Within ML-DFT-HSE06, the (110) OSb2Sr4 surface (space group No. 139) (from the bulk band edges) is found to have an ionization potential of 2.48 eV.
The (101) surface of PbRhO(FeO3) (space group Pnma) (from the bulk band edges) was studied in ML-DFT-HSE06, where its ionization potential equals 5.04 eV.
Within ML-DFT-r2SCAN, the (211) C21H16O3 surface (space group No. 121) (from the bulk band edges) is found to have an ionization potential of 5.51 eV.
Within ML-DFT-r2SCAN, the (010) BrLaNb2O12Sr6 surface (space group No. 36) (from the bulk band edges) is found to have an ionization potential of 5.30 eV.